{"compound": "trigonal AlBSeO5", "space_group": "P31m", "system": "temperature: 300 K", "method": "ML-DFT-r2SCAN", "median group velocity of heat-carrying phonons [km/s]": 3.73}